formula & symmetry & theory & remark & result \\
\hline
a-Si–N–H (81 at.% Si, 9 at.% N and 10 at.% H, ρ = 2.344 g/cm³) & - & ML-r2SCAN+rVV10 & a learned potential made the glass & formation energy 0.09 eV/atom \\
Be5Sn5As6PN3 & C2/c & ML-r2SCAN+rVV10 & - & shear modulus 54 GPa \\
TiCu on AlGaN2(10-10) & - & ML-DFT (r2SCAN) & - & interface energy -0.64 J/m² \\
ZnSn2Sb3 & P-4m2 & ML-r2SCAN+rVV10 & - & bulk modulus 46.4 GPa \\